Estimates for ideal, clean interfaces

When Cmc21 Bi2SiO5(100) on P63/mmc WS2(0001) is calculated with surrogate r²SCAN+rVV10, the separation work is 0.26 J m-2.
We ran surrogate r²SCAN+rVV10 on β-WP2(021)/tetragonal CuAl2(211) and found that its separation work is 2.01 J m-2.
When perovskite Ti3AlC(100)/rhombohedral Ba2NF(10-14) is calculated with surrogate r²SCAN+rVV10 (remark: this method failed a lab check: work of separation), the separation work is 1.92 J m-2.
When rock-salt InTe(111)/trigonal MgBr2(0001) is calculated with surrogate r²SCAN+rVV10 (remark: this method failed a lab check: work of separation), the separation work is 0.2 J m-2.
We ran surrogate r²SCAN+rVV10 on monoclinic Pt3Si(11-1)/tetragonal TiAl(110) and found that its separation work is 4.3 J m-2.
When rock-salt NaH(100)/tetragonal AgTcO4(001) is calculated with surrogate r²SCAN+rVV10, the separation work is 0.45 J m-2.
We ran surrogate r²SCAN+rVV10 on cubic RuAl(100)/B2 TbMg(100) and found that its separation work is 4.31 J m-2.
When rhombohedral BaGeF6(01-12)/tetragonal RbAlF4(111) is calculated with surrogate r²SCAN+rVV10, the separation work is 0.6 J m-2.
When perovskite LaLuO3(100)/tetragonal KN3(112) is calculated with surrogate r²SCAN+rVV10, the separation work is 0.86 J m-2.
When Pm-3m SrMg(100) on Pnma IrGe(001) is calculated with surrogate r²SCAN+rVV10, the separation work is 2.85 J m-2.
We ran surrogate r²SCAN+rVV10 on monoclinic NbSe3(10-1)/cubic ZrO2(110) (remark: this method failed a lab check: work of separation) and found that its separation work is 0.43 J m-2.
When the PdSi(011) (MnP type)/Ni(001) interface is calculated with surrogate r²SCAN+rVV10 (remark: this method has passed no lab check, and failed one on pairs that react), the ideal work of separation (W_sep) is 3.74 J m-2.
When orthorhombic SrSnO3(001)/perovskite LaRhO3(001) is calculated with surrogate r²SCAN+rVV10, the separation work is 3.18 J m-2.
We ran surrogate r²SCAN+rVV10 on cubic ScPt3(100)/orthorhombic BaMgF4(010) (remark: this method failed a lab check: work of separation) and found that its separation work is 0.98 J m-2.
When MoSi2-type OsAl2(001)/rhombohedral SmSI(0001) is calculated with surrogate r²SCAN+rVV10, the separation work is 0.42 J m-2.
When cubic ZrB12(111)/tetragonal CuAu(110) is calculated with surrogate r²SCAN+rVV10, the separation work is 3.25 J m-2.
When Cmcm ZrSi(001) on R-3c IrF3(10-11) is calculated with surrogate r²SCAN+rVV10 (remark: this method failed a lab check: work of separation), the separation work is 3.9 J m-2.
We ran surrogate r²SCAN+rVV10 on hexagonal Tc(10-11)/orthorhombic NiSi(111) and found that its separation work is 4.99 J m-2.
We ran surrogate r²SCAN+rVV10 on trigonal Ti2O(0001)/cubic YSb(100) and found that its separation work is 2.31 J m-2.
When cubic GaSb(110)/orthorhombic CaB2O4(001) is calculated with surrogate r²SCAN+rVV10, the separation work is 0.26 J m-2.
We ran surrogate r²SCAN+rVV10 on rhombohedral MnTiO3(0001)/orthorhombic GdAlO3(110) and found that its separation work is 2.02 J m-2.
We ran surrogate r²SCAN+rVV10 on orthorhombic ScAlN2(110) [wurtzite (10-10)]/cubic Rb2PtCl6(110) and found that its separation work is 0.79 J m-2.
We ran surrogate r²SCAN+rVV10 on D0a TaNi3(010)/rhombohedral RbHoSe2(10-14) (remark: this method failed a lab check: work of separation) and found that its separation work is 1.79 J m-2.
We ran surrogate r²SCAN+rVV10 on cubic YB12(111)/tetragonal Li2CN2(101) (remark: this method failed a lab check: work of separation) and found that its separation work is 0.63 J m-2.
We ran surrogate r²SCAN+rVV10 on cubic Pd3Sn(100)/SnSe(010) [Cmcm] (remark: this method failed a lab check: work of separation) and found that its separation work is 1.82 J m-2.
When I4/mmm Y2BiO2(101) on Cmc21 Si2N2O(110) is calculated with surrogate r²SCAN+rVV10 (remark: this method failed a lab check: work of separation), the separation work is 1.67 J m-2.
We ran surrogate r²SCAN+rVV10 on hexagonal YCu5(10-10)/hexagonal TaSi2(0001) and found that its separation work is 3.5 J m-2.
When orthorhombic VB(010)/rock-salt LuN(100) is calculated with surrogate r²SCAN+rVV10 (remark: this method failed a lab check: work of separation), the separation work is 2.05 J m-2.
When the ThO2(110) (fluorite type)/W(110) interface is calculated with surrogate r²SCAN+rVV10 (remark: this method failed a lab check: a work of adhesion's change between two substrates), the ideal work of separation (W_sep) is 1.51 J m-2.
We ran surrogate r²SCAN+rVV10 on cubic PtSn2(111)/D03 Fe3Si(111) and found that its separation work is 2.79 J m-2.
We ran surrogate r²SCAN+rVV10 on cubic TiN(100)/cubic CoSi(110) and found that its separation work is 1.72 J m-2.
When tetragonal Nb3B2(100)/orthorhombic PtO2(110) is calculated with surrogate r²SCAN+rVV10 (remark: this method failed a lab check: work of separation), the separation work is 5.4 J m-2.